According to ML-r²SCAN, Pr3Zr2O7Br3 (P2_1, #4) has an ε_∞ of 4.33.